Neural-network predictions for real and hypothetical materials (not first-principles results).

* Sr$_2$YO$_3$I (space group No. 33): ML-r2SCAN+rVV10 m$_h$* 2.93 m0
* Al$_2$Ga$_4$Ge$_2$Bi$_2$O$_{15}$ (space group No. 15): ML-HSE ε$_∞$ 3.80
* tetragonal Sr$_3$SiO$_5$(110) deposited on tetragonal BaHI(001): ML-r2SCAN+rVV10 (remark: this method failed a lab check) work of separation 0.42 J m⁻²
* In$_2$AsSe (space group No. 123), (110) surface: ML-r²SCAN vacuum work function 4.26 eV
* Lu3MoN5 (space group P-1): ML-r²SCAN ΔH$_f$ -1.50 eV/atom
* YIr$_2$ on top of BP(110): ML-r²SCAN interfacial energy γ 1.30 J m⁻²
* Cu$_3$(SeO$_3$)$_2$Cl$_2$ (space group No. 2), point defect $\mathrm{F_{O}}$, at the chemical potential limit most favorable to the defect: ML-r2SCAN with HSE06 band edges (remark: further charges may be stable) formation energy (E$_F$ = E$_g$/2) 0.72 eV
* RbGaH3 (space group P21/c): ML-r²SCAN conduction-band effective mass 0.95 m0
* Al(110)/single-layer SnSe contact: ML-r2SCAN+rVV10 with HSE06 band edges (remark: this method failed a lab check) n-type barrier height 0.58 eV
* LuCo2Sb (space group Fm-3m): ML-HSE estimated band gap 0.00 eV
* Co(0001) deposited on Al-ended LiAlO$_2$(101): ML-r2SCAN+rVV10 with HSE06 band edges n-type barrier height 3.22 eV
* silicon diarsenide (SiAs$_2$) (space group No. 55): ML-r²SCAN bulk modulus B$_0$ 20.2 GPa
* Mg2As2O7 (space group C2/c), Cl on O's site: ML-r2SCAN with HSE06 band edges (remark: further charges may be stable) (0/1+) thermodynamic transition level above the valence band edge 3.54 eV
* TiMnAgPb (space group P1): ML-r²SCAN ΔH$_f$ 0.00 eV/atom
* amorphous Si47La43Y10 oxynitride with 28% N: ML-HSE (remark: a learned potential made the glass) estimated gap with tail states 4.21 eV
* monolayer phosphorene on Bi(0001): ML-r2SCAN+rVV10 with HSE06 band edges (remark: this method failed a lab check) n-type barrier height 0.48 eV